Estimated by a model fitted to DFT

K on Hf's site next to P on O's site in monoclinic HfO2 (P21/c) was studied in ML-predicted DFT-HSE06, where its association energy (isolated defects minus complex) for K_Hf′′′ + P_O′ ⇌ (K_Hf-P_O)′′′′ equals -0.46 eV.
Within estimated DFT-HSE06, the Al_Si-Cl_C complex in 4H-SiC is found to have an association energy (isolated defects minus complex) for Al_Si′ + Cl_C^••• ⇌ (Al_Si-Cl_C)^•• of 2.08 eV.